Ca2NiRh4P3 (P-4m2) by ML-r2SCAN => density of states at the Fermi energy 0.500 per eV per atom
Br8FePa (Pm, no. 6) by ML-r2SCAN => density ρ 4.25 g/cc
CeAl3 (P2/m) by ML-r2SCAN => reflectance at the dip 54.0 %
Cs3Li2MgPSSe (P4/nmm, no. 129) by ML-r2SCAN+rVV10 => electron effective mass along the c axis 0.81 m₀